ML estimates for materials that may not exist.

At the ML-r2SCAN+rVV10 with HSE06 band edges level, P41212 Ti5Si4(001) on R-3m GeSb2Te4(0001) (remark: this method failed a lab check) shows a Φ_Bn of 0.06 eV.
According to ML-r2SCAN+rVV10 with HSE06 band edges, Zr5Al3C (10-10) on a Ta2O5 (100) substrate (remark: this method failed a lab check) has a Φ_Bn of 0.44 eV.
At the ML-r2SCAN+rVV10 with HSE06 band edges level, P4/mmm TiAl(001) on R-3m B6O(0001) (remark: this method failed a lab check) shows a Φ_Bn of 0.09 eV.
According to ML-r2SCAN+rVV10 with HSE06 band edges, Nb3Pt (100) on a Bi2GeO5 (100) substrate (remark: this method failed a lab check) has a Φ_Bn of 0.84 eV.
According to ML-r2SCAN+rVV10 with HSE06 band edges, NbAs2 (10-1) on a HfO2 (010) (Pbca) substrate (remark: this method failed a lab check) has a Φ_Bn of 1.86 eV.
At the ML-r2SCAN+rVV10 with HSE06 band edges level, ScPt (110) on a Se (10-10) substrate (remark: this method failed a lab check) shows a Φ_Bn of 1.02 eV.
At the ML-r2SCAN+rVV10 with HSE06 band edges level, Hf3Ge (100) on a Te (10-10) substrate (remark: this method failed a lab check) shows a Φ_Bn of 0.42 eV.
At the ML-r2SCAN+rVV10 with HSE06 band edges level, Nb4AlC3 (0001) on a K2S (110) substrate (remark: this method failed a lab check) shows a Φ_Bn of 0.20 eV.